crystal	space group	method	result
monoclinic Sc$_2$CoRhBi$_2$	Pm, No. 6	ML-r2SCAN meta-GGA	effective hole mass 0.61 m₀
monoclinic TiZrGeO$_5$	C2/c, No. 15	ML-r2SCAN meta-GGA	effective hole mass 1.28 m₀
rhombohedral SrCaCd$_4$P$_4$	R$\bar{3}$m, No. 166	ML-r2SCAN+rVV10	effective hole mass 0.43 m₀
rhombohedral Mg$_2$UCr$_2$Mo$_2$O$_{14}$	R3, No. 146	ML-r2SCAN meta-GGA	effective hole mass 11.0 m₀
Rb3NaAg2P2	Pm	ML-r2SCAN+rVV10	effective hole mass 2.86 m₀
trigonal Rb$_3$Bi(AsO$_4$)$_2$	P$\bar{3}$m1, No. 164	ML-r2SCAN meta-GGA	effective hole mass 2.31 m₀
Sr2CoPdO4	Pm	ML-r2SCAN meta-GGA	effective hole mass 2.27 m₀
monoclinic C$_{15}$H$_{16}$N$_2$O$_5$	P2$_1$, No. 4	ML-r2SCAN+rVV10	effective hole mass 10.7 m₀
monoclinic La$_4$Y$_4$Nb$_7$VO$_{32}$	C2/c, No. 15	ML-r2SCAN+rVV10	effective hole mass 5.7 m₀
MgIn2S4	P2/m	ML-r2SCAN, averaged at 300 K, over all directions	average hole effective mass 1.06 m₀
monoclinic Pb$_2$RaMoO$_6$	P2$_1$/c, No. 14	ML-r2SCAN meta-GGA	effective hole mass 1.80 m₀
monoclinic CsSrZnCl$_5$	C2/c, No. 15	ML-r2SCAN+rVV10	effective hole mass 4.8 m₀
monoclinic RbAlBH$_3$O$_5$	C2/c, No. 15	ML-r2SCAN meta-GGA	effective hole mass 10.9 m₀
Ga7Bi4As13H6N8	P4bm	ML-r2SCAN+rVV10	effective hole mass 0.53 m₀
tetragonal Ag$_4$HfTe$_4$	I$\bar{4}$2m, No. 121	ML-r2SCAN meta-GGA	effective hole mass 0.91 m₀
orthorhombic Na$_5$TaS$_4$Cl$_2$	Amm2, No. 38	ML-r2SCAN+rVV10	effective hole mass 1.81 m₀
tetragonal Cs$_2$IrBrCl$_5$	I4mm, No. 107	ML-r2SCAN+rVV10	effective hole mass 4.0 m₀
rhombohedral Sr$_2$BaWO$_6$	R$\bar{3}$, No. 148	ML-r2SCAN meta-GGA	effective hole mass 3.8 m₀
PbHgIn2Cl4	C2/m	ML-r2SCAN+rVV10	effective hole mass 0.48 m₀
tetragonal Al$_2$CuO$_4$	P4/ncc, No. 130	ML-r2SCAN meta-GGA	effective hole mass 6.4 m₀
monoclinic LiPH$_2$Se$_2$	C2/m, No. 12	ML-r2SCAN+rVV10	effective hole mass 1.06 m₀
C3H4N3ORbS3	P-1	ML-r2SCAN meta-GGA	effective hole mass 6.1 m₀
BaSr3P2Br2	Cm	ML-r2SCAN+rVV10	effective hole mass 5.1 m₀
tetragonal Cu$_2$OF$_2$	P4$_2$/nmc, No. 137	an ML model of a calculation of effective masses (r2SCAN on HSE06's structure, without spin-orbit coupling)	average hole effective mass 5.3 m₀
rhombohedral cesium aluminate	R$\bar{3}$c, No. 167	ML-r2SCAN meta-GGA	effective hole mass 3.6 m₀
Tm4Al2O9	P21/c	ML-r2SCAN meta-GGA	effective hole mass 10.1 m₀
MgCr2O2(AsO4)2	P-1	ML-r2SCAN+U	effective hole mass 2.58 m₀
trigonal RbTlMo$_2$O$_8$	P$\bar{3}$m1, No. 164	ML-r2SCAN meta-GGA	effective hole mass 4.3 m₀
rhombohedral MgFe$_2$SiO$_6$	R3, No. 146	ML-r2SCAN+U	effective hole mass 4.2 m₀
monoclinic Sc$_3$Al$_3$In$_2$O$_{12}$	Pm, No. 6	ML-r2SCAN meta-GGA	effective hole mass 3.8 m₀
SrCaLaTaO6	P1	ML-r2SCAN meta-GGA	effective hole mass 5.4 m₀
cubic strontium gallium tantalate	Fm$\bar{3}$m, No. 225	ML-r2SCAN+U	effective hole mass 1.79 m₀